These calculated values have been blurred a little, so none is exact

InGaAs2 in P-4m2, S migration by the interstitial mechanism, ordered zinc-blende, charge 0 by approximate DFT (r2SCAN) => migration barrier in the (0 0 1) plane 0.99 eV
ZnTe in F-43m, diffusion of interstitial phosphorus, zinc-blende, q=+1 by approximate hybrid DFT (HSE06) => three-dimensional migration energy 1.26 eV